Approximate values: calculated results with some random noise added.

We report the approximate DFT (r2SCAN) impurity energy at the interface relative to the Ge interior for the Ge/Si(001) heterostructure with an interfacial Ge or Si atom replaced by B (0.84×10¹⁴ cm⁻²) as about 0.1 eV.
Evaluating the Schottky barrier height for holes for amorphous SiO2 covered by Cu3Ta (remark: a learned potential made the glass; doubtful) with approximate r2SCAN with HSE06 band edges gives about 5.3 eV.
For Ca on Al's site next to a vacancy of Al in alpha-Al2O3 (R-3c) (remark: Ca_Al–v_Al(+3) can rearrange into a lower defect; the host may rearrange around Ca_Al–v_Al(+3); Ca_Al–v_Al(+2) can rearrange into a lower defect; the host may rearrange around Ca_Al–v_Al(+2); Ca_Al–v_Al can rearrange into a lower defect), the trap level Et − Ev (+2/+3) expected from approximate PBE0 is about 0.23 eV.
At the approximate hybrid DFT (HSE06) level, the binding energy Eb for p-type limit, EF = Ev (positive means attraction) for the Ca_{Al}–v_{Al} center in sapphire (alumina) (remark: Ca_Al–v_Al(+3) can rearrange into a lower defect; the host may rearrange around Ca_Al–v_Al(+3); Ca_Al–v_Al can rearrange into a lower defect; v_Al(+3) can rearrange into a lower defect; the host may rearrange around v_Al(+3); v_Al can rearrange into a lower defect) is about 0.2 eV.
The approximate r2SCAN+rVV10 with HSE06 band edges functional places the Schottky barrier height for electrons for Au(001) on LiAlO2(100) (γ-LiAlO2 structure) at about 2.8 eV.
In this work, the band offset shift (Si0.5Ge0.5 − Si) for the Si0.5Ge0.5/Si(111) heterojunction with C on an interfacial Ge or Si site (1.95×10¹⁴ cm⁻²) (remark: the alloy is an ordered stand-in) at the approximate hybrid DFT (HSE06) level is about -0.09 eV.
With exchange and correlation described by approximate DFT (r2SCAN), the migration barrier in the (0 0 1) plane for diffusion of interstitial Hf in rhombohedral yttrium oxyfluoride (charge state +4) (remark: r2SCAN's barrier changed by +0.34 eV from the smaller supercell to the larger, so it may not be converged in the cell's size; In r2SCAN the search met a form with two or more host atoms on other elements' sites, 3.1 eV under the path's top; The lowest form's or the saddle's largest moves, in the smaller cell and then in HSE06, add up to over 0.8 Å, so HSE06's value is less sure) is about 3.6 eV.
Checked the approximate DFT (r2SCAN) energy of partitioning from In0.5Ga0.5P into In0.5Al0.5P for substitutional As on the P site at the In0.5Al0.5P/In0.5Ga0.5P(001) interface (1.55×10¹⁴ cm⁻²) and got about 0.14 eV.
